ZnPt5Cu4 (space group P4/mmm, no. 123) | ML-r2SCAN meta-GGA | P-wave velocity VP 4.32 km s⁻¹
Al35ScN36 (space group P3m1, no. 156) | ML-r2SCAN meta-GGA | P-wave velocity VP 10.50 km s⁻¹
Ga3Ta3Sc2Sr3N12 (space group R3m, no. 160) | ML-r2SCAN meta-GGA | P-wave velocity VP 6.24 km s⁻¹
PdRaCl6 (space group R-3m, no. 166) | ML-r²SCAN+rVV10 | P-wave velocity VP 3.24 km s⁻¹
ArBe4As2P6Pb4 (space group P-31c, no. 163) | ML-r²SCAN+rVV10 | P-wave velocity VP 4.12 km s⁻¹
Ni5Y2Si3 (space group Ibam, no. 72) | ML-r2SCAN meta-GGA | P-wave velocity VP 5.99 km s⁻¹
AlPd6Sb (space group P4/mmm, no. 123) | ML-r2SCAN meta-GGA | P-wave velocity VP 4.87 km s⁻¹
FeHgSm3S7 (space group P63, no. 173) | ML-r2SCAN meta-GGA | P-wave velocity VP 3.98 km s⁻¹
CoLaGe (space group C2/m, no. 12) | ML-r2SCAN meta-GGA | P-wave velocity VP 3.96 km s⁻¹
Mo3In2Ti13As2C10 (space group P2/m, no. 10) | ML-r2SCAN meta-GGA | P-wave velocity VP 7.27 km s⁻¹
Bi2CaO4 (space group P42/mbc, no. 135) | ML-r2SCAN meta-GGA | P-wave velocity VP 3.01 km s⁻¹
Y3Sr2RhIr2Sn (space group Amm2) | ML-r2SCAN meta-GGA | P-wave velocity VP 3.80 km s⁻¹
GaLiBr4 (space group P21/c, no. 14) | ML-r²SCAN+rVV10 | P-wave velocity VP 2.49 km s⁻¹
Rh7Pd8Cu8VO8 (space group P-3m1, no. 164) | ML-r2SCAN meta-GGA | P-wave velocity VP 5.27 km s⁻¹
Zr5Ta (space group Cmmm, no. 65) | ML-r2SCAN meta-GGA | P-wave velocity VP 4.26 km s⁻¹
HgPd8K3 (space group R-3m, no. 166) | ML-r2SCAN meta-GGA | P-wave velocity VP 3.76 km s⁻¹
Cu10Sr4As2P7 (space group C2221, no. 20) | ML-r2SCAN meta-GGA | P-wave velocity VP 5.20 km s⁻¹
Sr2RuO(PO4)2 (space group Cc) | ML-r2SCAN meta-GGA | P-wave velocity VP 5.87 km s⁻¹
URhS3 (space group Pnma, no. 62) | ML-r2SCAN meta-GGA | P-wave velocity VP 4.54 km s⁻¹
EuLaSe4O11 (space group Pccm, no. 49) | ML-r2SCAN meta-GGA | P-wave velocity VP 4.24 km s⁻¹
Ag4ZnPt2 (space group C2/m, no. 12) | ML-r²SCAN+rVV10 | P-wave velocity VP 3.84 km s⁻¹
PtMnAs (space group P-62m, no. 189) | ML-r2SCAN meta-GGA | P-wave velocity VP 3.71 km s⁻¹
TiLuYGeO7 (space group P312, no. 149) | ML-r2SCAN meta-GGA | P-wave velocity VP 6.56 km s⁻¹
Ag2HfY3N8 (space group P-4m2, no. 115) | ML-r²SCAN+rVV10 | P-wave velocity VP 5.73 km s⁻¹